In$_6$ReTe$_2$Mo$_7$O$_{16}$ [P-3m1, No. 164] by ML-r2SCAN+rVV10 → energy of the lowest non-ferromagnetic order relative to the ferromagnetic state -50 meV per magnetic atom
Ca$_8$Ge$_{12}$Pd$_3$Ru [Cm, No. 8] by ML-r2SCAN → energy of the lowest-lying plasmon 14.2 eV
CuMgAs$_2$O$_7$ [P-1, No. 2] by ML-r2SCAN and HSE06 → highest polar longitudinal optical phonon frequency 984 cm⁻¹
Sc$_6$MgIr$_5$ [Immm, No. 71] by ML-r2SCAN → ε″ (interband, 3 eV) 8.8
KZn4As3 [P4/mmm] by ML-r2SCAN → zero-point vibrational energy 23.4 meV atom⁻¹
Y$_3$IrAg [Fmmm, No. 69] by ML-r2SCAN → atomization energy per atom 5.05 eV/atom
YMgAgAu [F-43m, No. 216] by ML-r2SCAN → E$_{form}$ (SOC) -0.57 eV/atom
Na$_4$ZrTe$_4$ [P4$_2$/nmc, No. 137], absolute temperature 300 K by ML-r2SCAN+rVV10 → heat-capacity-weighted relative anharmonic linewidth (% of phonon frequency) 4.85
Si4H12N2O8P2Cd2 [P-1] by ML-r2SCAN+rVV10 → second-order elastic constant C$_{11}$ 58 GPa
Ag$_2$GaBO$_4$ [P4$_2$/mcm, No. 132] by ML-r2SCAN → D$_{calc}$ 6.51 g/cc
DyH$_2$(111)/Cr(110) interface, fit 2 by ML-r2SCAN+rVV10 → smallest cross-interface atomic separation 1.82 Å
MgGa$_9$TcSn [P4/mmm, No. 123] by ML-r2SCAN → R(633 nm) 70.2 %